A fitted model's guesses for materials that may not exist (not first-principles results).

crystalline Hf$_{3}$Ta/ZrO$_{2}$, with 4.5 interfacial O atoms per nm² / ML-DFT-r2SCAN (remark: a learned potential made the glass) / unrelaxed work of adhesion 3.83 J/m2
AuCu on SiGe(001) / ML-r2SCAN with HSE06 band edges (remark: this method failed a lab check) / Φ$_{Bn}$ 0.76 eV